Rough figures, taken from calculations and perturbed at random.

Going by approximate r2SCAN, the ΔE_seg (bulk Ge → interface) for substitutional C on Ge or Si sites at the Ge/Si(001) interface (0.84 x 10^14 cm^-2) should be about -0.4 eV.
The approximate r2SCAN segregation energy per defect for Ru (10-13) GB structure 2 with C_i at site 1 is -1.19 eV.
Entry for C on O's site in rutile SnO2 (P42/mnm) (remark: C_O(+6) may not be converged; C_O(+4) may not be converged; the host may rearrange around C_O(+4); the host may rearrange around C_O(+6)): approximate HSE06 E(+6/+4) - E_VBM = 1.2 eV.
The entry for sulfur substituted for arsenic or phosphorus at the interface between In0.5Al0.5As and the InP(001) substrate (1.43 x 10^14 cm^-2) records the approximate r2SCAN interface segregation energy with respect to a bulk-like site in In0.5Al0.5As as 0.0 eV.
Going by approximate r2SCAN+rVV10 with HSE06 band edges, the hole barrier from HfSeS into Ca(OH)2 for a Ca(OH)2/HfSeS heterobilayer (remark: this method failed a lab check: barrier for holes) should be about 0.20 eV.
The value we adopt for the approximate r2SCAN (VASP, unrelaxed, k points: 2) change in electron Schottky barrier height of B in a void of the film (site 1, with 3 Ti and 5 Ge as neighbours) at a contact of amorphous Ti0.50Ge0.50 on Ge, sample 2 is 0.1 eV.
This section concerns the junction between Si1−xGex (x = 0.0625) and Ge on Si0.5Ge0.5(110), whose electron barrier from Si0.9375Ge0.0625 into Ge in approximate HSE06 + SOC is 0.19 eV.
With exchange and correlation described by approximate HSE06, the barrier to migration along the (0 0 1) plane for vacancy-mediated lanthanum diffusion on the gallium sublattice in wurtzite gallium mononitride (q=-3) is 2.5 eV.
For the max. ETS over solute jumps of vacancy-mediated niobium diffusion on the hafnium sublattice in monoclinic hafnium(IV) oxide (q=-3), approximate r2SCAN yields about 3.2 eV.
With exchange and correlation described by approximate r2SCAN+rVV10 with HSE06 band edges, the electron barrier from MoS2 into BiBrTe for a BiBrTe/MoS2 heterobilayer is -0.76 eV.
This section concerns substitutional lanthanum on the hafnium site complexed with substitutional nitrogen on the oxygen site in m-hafnium(IV) oxide (remark: La_Hf–N_O(+1) has rearranged away from the named sites; the host may rearrange around La_Hf–N_O(+1)), whose pair binding energy (energy released on pairing) for La(Hf)′ + N(O)•• -> (La(Hf)–N(O))• in approximate HSE06 is about 0.37 eV.
Approximate HSE06 | a substitutional Bi impurity (Ge or Si site) at the Si0.5Ge0.5-on-Si(001) interface (1.69 x 10^14 cm^-2) (remark: the alloy is an ordered stand-in) | ΔE (substituting for Si in Si atomic layer 3, relative to the main interface site) | 0.03 eV
This section concerns substitutional silver on the zinc site complexed with a hydrogen interstitial in wurtzite zinc monoxide, whose pair binding energy (energy released on pairing) for Ag(Zn)′ + H(i)• -> (Ag(Zn)–H(i))× in approximate PBE0 is about 1.3 eV.
System: Mo on In's site next to Sn on In's site in bixbyite In2O3 (Ia-3) (remark: at or just beyond a band edge in HSE06); functional: approximate r2SCAN; E(+2/+1) - E_VBM: about 2.23 eV.
Note that the approximate HSE06 + SOC electron barrier from Si0.71875Ge0.28125 into Si0.875Ge0.0625Sn0.0625 for the junction between Si1−xGex (x = 0.28125) and Si0.875Ge0.0625Sn0.0625 on Si(001) is about -0.38 eV.
